Machine-learning estimates, not calculations

compound & symmetry & case & method & result \\
\hline
wurtzite GaN & - & complex formed by the Ga vacancy and a vanadium interstitial defect & ML-predicted HSE06 & association energy (energy cost of separating the pair) for neutral pair from neutral constituents 7.29 eV \\
monoclinic HfO2 & P21/c & nearest-neighbour configuration of the Re-on-Hf substitution and S substituting for O & ML-estimated HSE06 & fixed-charge binding energy (q = +3) 0.61 eV \\